# Approximate values from a learned model for known or invented materials (not simulated directly)

Crystal	Symmetry	Functional	Remark	Result
a-Hf₁₃.₈Zr₁₁.₅Al₇.₉Si₆.₃O₃₁.₅N₂₉	-	ML-r²SCAN	a learned potential made the glass	static dielectric constant 20
a-Zr₂₀.₈Y₇Nb₅.₇O₆₆.₄	-	ML-r2SCAN+rVV10	a learned potential made the glass	formation energy -3.6 eV/atom
(011) CaCS₃ surface	Pnma	ML-r²SCAN	-	ionization potential 6.0 eV
(101̄0) NaYMgTeSe₂ surface	R3m	an ML model of the study of adsorption in HSE06 (starting from r2SCAN's structures)	-	adsorption energy of H by HSE06 1.1 eV